Neural-network predictions (not calculations):

Compound & Symmetry & Method & Predicted energy gap [eV] \\
\hline
BiYSeS2 & #160 & ML-DFT-HSE06 & 1.96 \\
cesium scandium sulfide CsScS4 & #125 & an ML model of an optimally tuned hybrid with spin-orbit coupling & 2.27 \\
Zr2TeS3 & Cc & ML-DFT-HSE06 & 0.74 \\
MgTl2RuF8 & P42/mnm & ML-DFT-HSE06 & 2.42 \\
rubidium copper zinc fluoride Rb2CuZn3F12 & #11 & ML-DFT-HSE06 & 0.09 \\
AgAlLaK5SbAs3 & #109 & ML-DFT-HSE06 & 1.25 \\
Ga4PC7N15 & #173 & ML-GW (G0W0@r2SCAN) & 5.05 \\
Ba2P2Se6 & #14 & an ML model of an optimally tuned hybrid with spin-orbit coupling & 3.79 \\